film of SrNiF6(11-20) [R-3m] on Ba2Bi2O5(10-1) [P2_1/c]; ML-r2SCAN+rVV10 (remark: this method failed a lab check); work of separation: 0.8 J/m²
film of Na2PtO2(001) [Immm] on Ta2O5(110) [C2/c]; ML-r2SCAN+rVV10 (remark: this method failed a lab check); work of separation: 1.4 J/m²
Pm-3m VTc(100) on R-3m LiRhO2(10-14), fit 2; ML-r2SCAN+rVV10 (remark: this method failed a lab check); work of separation: 4.6 J/m²
film of SiO2(01-11) [P3_221] on InN(11-20) [P6_3mc]; ML-r2SCAN+rVV10 (remark: this method failed a lab check); work of separation: 1.7 J/m²
film of ScGe(111) [Cmcm] on CuInSe2(101) [I-42d], fit 2; ML-r2SCAN+rVV10 (remark: this method failed a lab check); work of separation: 1.1 J/m²
film of Li(110) [Im-3m] on Ba2SnO4(001) [I4/mmm]; ML-r2SCAN+rVV10 (remark: this method failed a lab check); work of separation: 0.8 J/m²
Fm-3m Ni(110) on Fddd TiSi2(001), fit 2; ML-r2SCAN+rVV10 (remark: this method failed a lab check); work of separation: 4.7 J/m²
film of ErSb(100) [Fm-3m] on ZrO2(110) [P2_1/c]; ML-r2SCAN+rVV10 (remark: this method failed a lab check); work of separation: 1.0 J/m²
film of W5Si3(101) [I4/mcm] on Al(111) [Fm-3m]; ML-r2SCAN+rVV10 (remark: this method failed a lab check); work of separation: 3.2 J/m²
film of Zr(0001) [P6_3/mmc] on CuTe(001) [Pmmn]; ML-r2SCAN+rVV10 (remark: this method failed a lab check); work of separation: 2.1 J/m²
film of HfO2(001) [P4_2/nmc] on AgGaTe2(110) [I-42d]; ML-r2SCAN+rVV10 (remark: this method failed a lab check); work of separation: 0.5 J/m²
film of ZnS(111)A [F-43m] on BaZrO3(110) [Pm-3m]; ML-r2SCAN+rVV10 (remark: this method failed a lab check); work of separation: 1.3 J/m²
film of Ti2AlN(0001) [P6_3/mmc] on YCu5(0001) [P6/mmm]; ML-r2SCAN+rVV10 (remark: this method failed a lab check); work of separation: 4.3 J/m²
film of TiPtGe(110) [F-43m] on ThOS(001) [P4/nmm]; ML-r2SCAN+rVV10 (remark: this method failed a lab check); work of separation: 1.5 J/m²
film of Ti3Al(10-10) [P6_3/mmc] on LaOF(101) [P4/nmm]; ML-r2SCAN+rVV10 (remark: this method failed a lab check); work of separation: 1.6 J/m²
Pnma SrZrO3(010) on F-43m AlP(111)B, fit 3; ML-r2SCAN+rVV10 (remark: this method failed a lab check); work of separation: 1.8 J/m²